Surrogate-model predictions

tetragonal germanium(IV) oxide, C–Mo complex (C_i–Mo_Ge); surrogate HSE06 hybrid DFT (remark: shallow levels aren't counted); (+3/+2) level relative to the valence band maximum: 1.37 eV
polar orthorhombic hafnium(IV) oxide in Pca21, Ti interstitial migration, charge state +3; ML-predicted r2SCAN meta-GGA; migration barrier: 2.72 eV
α-quartz silicon(IV) oxide in P3221, Bi interstitial migration, charge state +3; ML-r2SCAN meta-GGA; migration barrier: 0.73 eV
3C-SiC in F-43m, Pt on C's site next to interstitial Li; ML-predicted HSE06 hybrid DFT (remark: shallow levels aren't counted); (+1/0) level relative to the valence band maximum: 1.32 eV
elemental silicon, O–Ag complex (O_i–Ag_Si); ML-HSE06 hybrid DFT; complex binding energy (neutral defects, > 0 is attractive): 0.5 eV
β-Si3N4 in P63/m, Ta on Si's site next to Ta on Si's site; ML-HSE06 hybrid DFT (remark: shallow levels aren't counted); (-1/-2) level's depth below the conduction band minimum: 0.72 eV
Si2N2O in Cmc21, Fe migration by the interstitial mechanism, orthorhombic, charge +1; ML-HSE06 hybrid DFT; migration barrier: 0.44 eV
aluminium nitride, vacancy–K complex (v_Al–K_Al); ML-HSE06 hybrid DFT; complex binding energy (K_Al^{-2} + v_Al^{-3} → (K_Al–v_Al)^{-5}, > 0 is attractive): -1.29 eV
alpha-aluminum(III) oxide, Fe–Be complex (Fe_Al–Be_Al); surrogate HSE06 hybrid DFT; complex binding energy (Be_Al^{+1} + Fe_Al^{+2} → (Be_Al–Fe_Al)^{+3}, > 0 is attractive): -0.28 eV
Cu2O in Pn-3m, Co migration by the interstitial mechanism, cuprite, charge +2; estimated r2SCAN meta-GGA; migration barrier: 0.55 eV
ZrO2 in P42/nmc, C migration by the vacancy mechanism, tetragonal, on O's site, paired with a vacancy of O, charge 0; ML-estimated r2SCAN meta-GGA; migration barrier: 1.48 eV
diamond-cubic Ge in Fd-3m, Te on Ge's site next to interstitial Na; ML-HSE06 hybrid DFT (remark: shallow levels aren't counted); (+3/+1) level relative to the valence band maximum: 0.41 eV
molybdenite (moly disulfide) in P63/mmc, vacancy–Al complex (v_Mo–Al_Mo); estimated HSE06 hybrid DFT; complex binding energy (Fermi energy at the conduction band edge, > 0 is attractive): -0.51 eV
bixbyite scandium sesquioxide in Ia-3, Te interstitial migration, charge state +2; ML-r2SCAN meta-GGA; migration barrier: 1.64 eV
HfZrO4 in Pc, Ba on Zr's site next to interstitial F, an ordered alloy; surrogate HSE06 hybrid DFT; complex binding energy (Ba_Zr^{0} + F_i^{0} → (Ba_Zr–F_i)^{0}, > 0 is attractive): 1.33 eV
wurtzite GaN in P63mc, Nb on Ga's site next to Sc on Ga's site; ML-estimated HSE06 hybrid DFT (remark: shallow levels aren't counted); (+1/0) level relative to the valence band maximum: 2.71 eV